| compound | theory | remark | Young's modulus [GPa] |
|---|---|---|---|
| non-crystalline Ni83B12Sn5 | ML-DFT (r2SCAN) | a learned potential made the glass; the modulus is about 15% above a fully relaxed glass's | 118 |
| 65.2HfO2-27.8SiO2-4.3Nb2O5-2.7Al2O3 glass (mol%) | ML-r²SCAN+rVV10 | a learned potential made the glass | 113 |
| amorphous Sb15P5Se80 | ML-r²SCAN+rVV10 | a learned potential made the glass | 15.1 |
| 80.2SnO2-19.8Na2O glass (mol%) | ML-r²SCAN+rVV10 | a learned potential made the glass | 91 |
| 28.2Ta2O5-41SrO-30.8SiO2 glass (mol%) | ML-r²SCAN+rVV10 | a learned potential made the glass | 69 |
| 57.1CaO-25.7Al2O3-17.1Ta2O5 glass (mol%) | ML-r²SCAN+rVV10 | a learned potential made the glass | 92 |
| amorphous Mg69Si29Ni2 oxide | ML-r²SCAN+rVV10 | a learned potential made the glass | 113 |
| 35.9Nb2O5-20.3La2O3-25TiO2-18.8SiO2 glass (mol%) | ML-r²SCAN+rVV10 | a learned potential made the glass | 80 |